Learned estimates of DFT results for real and hypothetical materials

compound	symmetry	theory	largest clamped film e31f [C/m²]
AlAc3Te6	Cmc21, no. 36	ML-r²SCAN+rVV10 and r²SCAN	0.131